Machine-learning estimates, not calculations

surrogate r2SCAN+rVV10 predicts that Fm-3m Rb2TeCl6(111) on Fm-3m ThO2(111) has a work of separation of 0.49 J m⁻².

surrogate r2SCAN+rVV10 predicts that orthorhombic Sr$_3$Sn$_2$O$_7$(100)/cubic C(100) has a work of separation of 1.66 J m⁻².